Estimates for ideal, clean interfaces

Q: What does ML-r2SCAN+rVV10 give for a Cu(001)/YSi(111) (CrB structure) stack (remark: this method has passed no lab check, and failed one on pairs that react)?
A: The work of interfacial separation per unit area is 2.4 J/m2.

Q: What does ML-r2SCAN+rVV10 give for CoAl(110) [Pm-3m]/Zr<sub>3</sub>AlN(010) [Cmcm]?
A: The interface separation energy is 4 J/m2.

Q: What does ML-r2SCAN+rVV10 give for I4/mcm V5Si3(101) on P42/mnm ZnSb2O6(101) (remark: this method failed a lab check: work of separation)?
A: The interface separation energy is 3.4 J/m2.

Q: What does ML-r2SCAN+rVV10 give for Pnma AlO2H(100) on R-3c GaF3(11-20)?
A: The interface separation energy is 1.7 J/m2.

Task: estimate the ML-r2SCAN+rVV10 result for NiSi(111) [Pnma]/CaCl<sub>2</sub>(010) [Pnnm] (remark: this method failed a lab check: work of separation).
Answer: interface separation energy 0.7 J/m2

Task: estimate the ML-r2SCAN+rVV10 result for P63/mmc Ti2AlN(0001) on P4/mmm PdHg(110).
Answer: interface separation energy 3.7 J/m2

Q: What does ML-r2SCAN+rVV10 give for CoSn(0001) [P6/mmm]/NbRh<sub>3</sub>(100) [Pm-3m]?
A: The interface separation energy is 4.8 J/m2.

Q: What does ML-r2SCAN+rVV10 give for a Pt(001)/VN(110) (rock salt structure) stack (remark: this method has passed no lab check, and failed one on pairs that react)?
A: The work of interfacial separation per unit area is 3.5 J/m2.

Q: What does ML-r2SCAN+rVV10 give for CaAgAs(10-10) [P-62m]/Cu<sub>2</sub>MgSiS<sub>4</sub>(010) [Pmn2<sub>1</sub>]?
A: The interface separation energy is 0.9 J/m2.

Task: estimate the ML-r2SCAN+rVV10 result for a RbLaS2(0001)/Ag3AsS4(010) stack.
Answer: interface separation energy 0.3 J/m2

Task: estimate the ML-r2SCAN+rVV10 result for Dy(0001) [P6<sub>3</sub>/mmc]/Ta<sub>2</sub>O<sub>5</sub>(100) [C2/c] (remark: this method failed a lab check: work of separation).
Answer: interface separation energy 2.6 J/m2

Task: estimate the ML-r2SCAN+rVV10 result for Ag(100) [Fm-3m]/TiSi<sub>2</sub>(111) [Fddd].
Answer: interface separation energy 1.8 J/m2